Surrogate-model predictions

According to ML-predicted r2SCAN+rVV10, LuS(100)/Nb4AlC3(0001) has a separation work of 2.34 J/m^2.
According to ML-predicted r2SCAN+rVV10, PtAl(110)/Ni2Si(100) has a separation work of 3.63 J/m^2.
At the ML-predicted r2SCAN+rVV10 level, RuAl(110) on OsB2(110) (ruthenium diboride structure) (remark: this method has passed no lab check, and failed one on pairs that react) shows an ideal work of separation (W_sep) of 4.34 J/m^2.
At the ML-predicted r2SCAN+rVV10 level, P63/mmc Ti2GaC(0001) on P63/mmc Ho(10-10) shows a separation work of 3.11 J/m^2.